Mn in No. 194, isolated Si solute atom by ML-r2SCAN -> heat of solution from its element -0.8 eV
V2O5(001) with a Cd(0001) overlayer by ML-r2SCAN+rVV10 (remark: this method failed a lab check) -> work of separation 0.7 J/m²
ScAl3C3(10-14) [P63/mmc]/ScAlN2(110) [Pmc21] [wurtzite (10-10)] junction by ML-r2SCAN+rVV10 with HSE06 band edges -> valence offset (film less substrate) 2.3 eV
Ta2GaC(0001) [P63/mmc] on YRh2(110) [Fd-3m] by ML-r2SCAN+rVV10 (remark: this method failed a lab check) -> work of separation 4.7 J/m²
Na2BiNbO6 in P21/c, Na migration by the vacancy mechanism, charge: 2, path: the easiest by ML-r2SCAN on a learned potential's paths -> migration barrier 1.5 eV
InPSb (Sb content 56.25%)–AlGaSb (Al content 18.75%) heterointerface, coherently strained to (001)-oriented GaSb by ML-HSE06+SOC (remark: this method failed a lab check) -> hole barrier from the first layer into the second -0.1 eV
PbClF(001) [P4/nmm] on Nb3Au(110) [Pm-3n] by ML-r2SCAN+rVV10 (remark: this method failed a lab check) -> work of separation 1.5 J/m²
SnO2(110) with a Mo(110) overlayer by ML-r2SCAN+rVV10 with HSE06 band edges -> electron barrier -0.4 eV
Ba2LaTaO6 in No. 7, Ba antisite on the La site by ML-DD-RSH-CAM (remark: further charges may be stable) -> transition level above valence band (+1/0) 1.6 eV
AgPO3 in No. 5 by ML-DD-r2SCANH with spin-orbit coupling -> predicted band gap 5.6 eV
tantalum hafnium germanium oxide glass (Hf/(Ta+Hf+Ge) = 0.2, Ge/(Ta+Hf+Ge) = 0.09) by ML-r2SCAN+rVV10 (remark: a learned potential made the glass) -> density 7.6 g/cm³
Co2Ni9Zn in P4/mmm by ML-r2SCAN -> plasma frequency 5.6 eV